Machine-learning estimates, not calculations

formula, symmetry, system, method, result
TiO2, I4_1/amd, "ruthenium interstitial migration, anatase, +1 charge state", estimated HSE, migration barrier 1.39 eV
SiC, P63mc, "I migration by the interstitial mechanism, 4H, charge +3", estimated HSE, migration barrier 2.81 eV
cubic diamond (C), -, iron-tin pair (Fe_i–Sn_C), ML-estimated HSE, binding energy of the complex for (Sn_C-Fe_i)′ formed from Sn_C× + Fe_i′ (> 0 is attractive) 1.16 eV
GaAs, F-43m, "V_As-mediated C_As diffusion, zinc-blende, neutral", estimated r²SCAN, migration barrier 2.59 eV